Machine-learning estimates, not calculations

We ran ML-predicted r2SCAN+rVV10 on MgF2(101) with a Na(110) overlayer (remark: this method failed a lab check: a work of adhesion's change between two substrates) and found that its work of separation W_sep is 0.41 J m-2.